Machine-learning estimates, not calculations

At the ML-predicted r²SCAN+rVV10 level, a P6$_{3}$/mcm Sc$_{5}$Ge$_{3}$(0001)/R-3 ZnGeO$_{3}$(0001) junction (remark: this method failed a lab check: work of separation) shows an ideal work of separation of 2.72 J m-2.

At the ML-predicted r²SCAN+rVV10 level, a P-6m2 NbN(10-11)/P-3m1 PtTe$_{2}$(0001) junction shows an ideal work of separation of 1.94 J m-2.

At the ML-predicted r²SCAN+rVV10 level, a Pm-3m TmIn$_{3}$(110)/R-3m CuCrO$_{2}$(1-102) junction (remark: this method failed a lab check: work of separation) shows an ideal work of separation of 1.39 J m-2.

At the ML-predicted r²SCAN+rVV10 level, a Fddd Sc$_{2}$S$_{3}$(001)/Fm-3m RbI(110) junction shows an ideal work of separation of 0.55 J m-2.

According to ML-predicted r²SCAN+rVV10, an I4/mmm Ba$_{2}$ZnN$_{2}$(001)/P4/nmm LaSF(101) junction has an ideal work of separation of 0.75 J m-2.

At the ML-predicted r²SCAN+rVV10 level, an I4/mcm Zr$_{2}$Ni(211)/Pm-3m YbHg(110) junction shows an ideal work of separation of 2.39 J m-2.

At the ML-predicted r²SCAN+rVV10 level, P-3m1 Ti2O(10-10) on I41/amd Sn(101) shows an ideal work of separation of 3.23 J m-2.

According to ML-predicted r²SCAN+rVV10, a Fm-3m Au(110)/R-3c InF$_{3}$(10-14) junction (remark: this method failed a lab check: work of separation) has an ideal work of separation of 0.78 J m-2.

At the ML-predicted r²SCAN+rVV10 level, an I-42d CaGeN$_{2}$(110)/Fm-3m KBr(100) junction shows an ideal work of separation of 0.36 J m-2.

According to ML-predicted r²SCAN+rVV10, Fm-3m Li3Sb(100) on C2/m Zn2V2O7(110) has an ideal work of separation of 1.29 J m-2.

According to ML-predicted r²SCAN+rVV10, CuPd(110)/ZrSi(210) (remark: this method has passed no lab check, and failed one on pairs that react) has an ideal work of separation of 3.44 J m-2.

According to ML-predicted r²SCAN+rVV10, a P-6m2 WC(10-11)/P4/nmm SnO(001) junction (remark: this method failed a lab check: work of separation) has an ideal work of separation of 1.58 J m-2.

According to ML-predicted r²SCAN+rVV10, a P6/mmm LaCu$_{2}$(0001)/P6$_{3}$/mmc SrCuAs(10-12) junction (remark: this method failed a lab check: work of separation) has an ideal work of separation of 1.74 J m-2.

According to ML-predicted r²SCAN+rVV10, a P4/mbm Ta$_{3}$B$_{2}$(100)/Pm-3m MgAu(110) junction has an ideal work of separation of 2.74 J m-2.

At the ML-predicted r²SCAN+rVV10 level, a Pm-3m MgAu(111)/Pm-3m ZrRu(100) junction shows an ideal work of separation of 2.96 J m-2.

According to ML-predicted r²SCAN+rVV10, a P-6m2 MoP(10-11)/P-3m1 MgO$_{2}$H$_{2}$(0001) junction (remark: this method failed a lab check: work of separation) has an ideal work of separation of 0.52 J m-2.

According to ML-predicted r²SCAN+rVV10, F-43m GaN(110) on Pmmm KAuO2(011) has an ideal work of separation of 1 J m-2.

According to ML-predicted r²SCAN+rVV10, a Cmcm CrB(010)/Pm-3m TbHg(100) junction has an ideal work of separation of 3.84 J m-2.

According to ML-predicted r²SCAN+rVV10, a P6$_{3}$/mmc Cd(0001)/Pm-3m VTc(111) junction has an ideal work of separation of 2.61 J m-2.

According to ML-predicted r²SCAN+rVV10, a Pm-3m LaPd$_{3}$(111)/F-43m CdS(110) junction (remark: this method failed a lab check: work of separation) has an ideal work of separation of 1.39 J m-2.

At the ML-predicted r²SCAN+rVV10 level, P-3m1 PtTe2(0001) on Pnma PtSi(100) shows an ideal work of separation of 0.99 J m-2.

According to ML-predicted r²SCAN+rVV10, a P-3m1 Ta$_{2}$C(0001)/R-3m RbTmO$_{2}$(10-11) junction (remark: this method failed a lab check: work of separation) has an ideal work of separation of 0.84 J m-2.

At the ML-predicted r²SCAN+rVV10 level, P6/mmm BaAg5(11-21) on I-42m Cu2ZnGeS4(001) (remark: this method failed a lab check: work of separation) shows an ideal work of separation of 1.12 J m-2.

At the ML-predicted r²SCAN+rVV10 level, a Pm-3m TbZn(100)/P-62m TaN(10-11) junction shows an ideal work of separation of 3.27 J m-2.